At the ML-r²SCAN level, Cu<sub>2</sub>Sc<sub>2</sub>TeP (space group P-6m2) shows a DOS(E<sub>F</sub>) (with SOC) of 0.434 per eV per atom.